Output of a DFT surrogate for possibly hypothetical materials (not first-principles results).

ScSr₂BaP₃ (P-1)
functional: ML-r2SCAN+rVV10
K0: 43.3 GPa

Tl(AsF6)2 (P-1), (100) surface, from the bulk band edges
functional: ML-r2SCAN+rVV10
VBM depth below vacuum: 10.24 eV

bilayer NiSeO₃
functional: ML-r2SCAN+rVV10
remark: this method failed a lab check
work of separation W_sep: 0.344 J/m^2

GaNa₂Rb₃Se₄ (Pna2₁)
functional: ML-r2SCAN+rVV10
κL (avg., isotopically pure, 300 K, r2SCAN-BTE): 0.44 W/(m·K)